Properties predicted by machine learning for materials that may not exist

V5Ti3O20 (P-1)
functional: ML-r2SCAN+U
formation energy: -2.5 eV/atom

Ag₂Ga₂ZnTeSe₄ (Pmc2₁), Se-on-Ga antisite (Se_{Ga})
functional: ML-HSE06
remark: further charges may be stable
acceptor ionization energy (0/-): 0.5 eV

CoNi₂TeO₆ (R3)
functional: ML-r2SCAN+U
electron effective mass m*: 0.4 m0

CdPbI₄(201̄) surface (C2/m)
functional: ML-r²SCAN
ionization energy: 6.4 eV

Cr₅B₃(001)/La₂SiO₅(010) stack
functional: ML-r2SCAN+rVV10 with HSE06 band edges
remark: this method failed a lab check
n-SBH: 2.0 eV

Sn₂Na₆S₇ (C2/c), F substitutional on S (F_{S})
functional: ML-HSE06
remark: further charges may be stable
acceptor ionization energy (0/-): 2.1 eV

glassy 79.2Sc₂O₃–9.4La₂O₃–11.3SiO₂ (mol%)
functional: ML-r²SCAN
remark: a learned potential made the glass
static dielectric constant ε_0: 20

Ti₆BaS₁₃ (R3)
functional: ML-r2SCANh
remark: without LO-TO splitting
highest optical phonon frequency at Γ: 413 cm-1